Estimated by a model fitted to DFT

o-hafnium oxide (Pca2$_1$, No. 29), Na$_{Hf}$–F$_{O}$ complex; estimated HSE06; pair binding energy (F$_{O}$[+] + Na$_{Hf}$[3-] ⇌ (F$_{O}$-Na$_{Hf}$)[2-], > 0 is attractive): 1.26 eV
theta-alumina, Ni$_{i}$–Si$_{Al}$ complex; estimated HSE06; pair binding energy (Si$_{Al}$[-] + Ni$_{i}$[0] ⇌ (Si$_{Al}$-Ni$_{i}$)[-], > 0 is attractive): 1.06 eV
rutile GeO2 (P42/mnm), N on O's site next to Ni on Ge's site; estimated HSE06; pair binding energy (N$_{O}$[3+] + Ni$_{Ge}$[0] ⇌ (N$_{O}$-Ni$_{Ge}$)[3+], > 0 is attractive): 2.87 eV
rhombohedral lanthanum aluminate, Mo$_{Al}$–As$_{La}$ complex; ML-predicted HSE06; pair binding energy (As$_{La}$[2+] + Mo$_{Al}$[3+] ⇌ (As$_{La}$-Mo$_{Al}$)[5+], > 0 is attractive): -0.21 eV
wurtzite gallium nitride, Ni$_{i}$–Li$_{Ga}$ complex; ML-predicted HSE06; pair binding energy (Fermi energy at the conduction band edge, > 0 is attractive): 0.99 eV
β-silicon carbide, K$_{i}$–Cl$_{i}$ complex; ML-estimated HSE06; pair binding energy (Fermi energy at mid-gap, > 0 is attractive): -0.03 eV
tetragonal SrTiO3 (I4/mcm), Be on Sr's site next to Be on Sr's site; ML-predicted HSE06; pair binding energy (neutral defects, > 0 is attractive): 0.09 eV
alpha-quartz silica, Cr$_{i}$–F$_{O}$ complex; ML-HSE06; pair binding energy (F$_{O}$[-] + Cr$_{i}$[0] ⇌ (F$_{O}$-Cr$_{i}$)[-], > 0 is attractive): 0.97 eV
zincblende aluminum arsenide (F-43m, No. 216), Te$_{As}$–S$_{As}$ complex; ML-estimated HSE06; pair binding energy (S$_{As}$[+] + Te$_{As}$[+] + 2 e⁻ ⇌ (S$_{As}$-Te$_{As}$)[0], > 0 is attractive): 0.03 eV
2H-molybdenum disulfide (P6$_3$/mmc, No. 194), Se$_{S}$–Li$_{Mo}$ complex; surrogate HSE06; pair binding energy (Fermi energy at mid-gap, > 0 is attractive): 0.25 eV
B4 zinc oxide, Ga$_{O}$–Cl$_{O}$ complex; ML-predicted HSE06; pair binding energy (Fermi energy at the conduction band edge, > 0 is attractive): 0.61 eV
beta-gallium oxide, C$_{i}$–In$_{Ga}$ complex; ML-estimated HSE06; pair binding energy (Fermi energy at the conduction band edge, > 0 is attractive): 0.12 eV
beta-silicon nitride (P6$_3$/m, No. 176), La$_{Si}$–As$_{N}$ complex; ML-predicted HSE06; pair binding energy (As$_{N}$[2+] + La$_{Si}$[+] + h⁺ ⇌ (As$_{N}$-La$_{Si}$)[4+], > 0 is attractive): 2.8 eV
2H-WSe2 (P63/mmc), Ga on Se's site next to interstitial Se; ML-predicted HSE06; pair binding energy (Ga$_{Se}$[-] + Se$_{i}$[0] ⇌ (Ga$_{Se}$-Se$_{i}$)[-], > 0 is attractive): 0.51 eV
sinoite (disilicon dinitride oxide), pair made of interstitial vanadium and a fluorine-on-oxygen substitution; ML-estimated HSE06; pair binding energy (F$_{O}$[-] + vanadium$_{i}$[-] ⇌ (F$_{O}$-vanadium$_{i}$)[2-], > 0 is attractive): 0.17 eV
CuAu-I ordered InGaAs2 (P-4m2), La on Ga's site next to Sc on In's site, an ordered alloy; ML-predicted HSE06; pair binding energy (La$_{Ga}$[0] + Sc$_{In}$[0] ⇌ (La$_{Ga}$-Sc$_{In}$)[0], > 0 is attractive): 0.04 eV
HZO (Pc, No. 7), Mn$_{Hf}$–C$_{O}$ complex, long-range-ordered alloy; ML-estimated HSE06; pair binding energy (neutral defects, > 0 is attractive): 3.73 eV
zinc-blende GaAs (F-43m), Cd on Ga's site next to Te on As's site; ML-predicted HSE06; pair binding energy (Cd$_{Ga}$[-] + Te$_{As}$[+] ⇌ (Cd$_{Ga}$-Te$_{As}$)[0], > 0 is attractive): 0.43 eV
wurtzite aluminum nitride (P6$_3$mc, No. 186), V$_{Al}$–V$_{Al}$ complex; ML-HSE06; pair binding energy (V$_{Al}$[2-] + V$_{Al}$[2-] ⇌ (V$_{Al}$-V$_{Al}$)[4-], > 0 is attractive): -1.03 eV
silicon-I, Mn$_{i}$–Cl$_{i}$ complex; ML-predicted HSE06; pair binding energy (Cl$_{i}$[+] + Mn$_{i}$[0] ⇌ (Cl$_{i}$-Mn$_{i}$)[+], > 0 is attractive): 0.99 eV
hexagonal La2O3 (P-3m1), Ge on La's site next to N on O's site; ML-estimated HSE06; pair binding energy (Ge$_{La}$[+] + N$_{O}$[2+] ⇌ (Ge$_{La}$-N$_{O}$)[3+], > 0 is attractive): 1.02 eV
IGZO (P2/m, No. 10), Hf$_{In}$–Ca$_{In}$ complex, long-range-ordered alloy; estimated HSE06; pair binding energy (Ca$_{In}$[-] + Hf$_{In}$[+] ⇌ (Ca$_{In}$-Hf$_{In}$)[0], > 0 is attractive): 0.49 eV
diamond-cubic Ge (Fd-3m), Ca on Ge's site next to interstitial Cu; estimated HSE06; pair binding energy (Fermi energy at mid-gap, > 0 is attractive): 0.79 eV
2H-tungsten disulfide (P6$_3$/mmc, No. 194), V$_{S}$–Ag$_{W}$ complex; ML-predicted HSE06; pair binding energy (Fermi energy at mid-gap, > 0 is attractive): 1.54 eV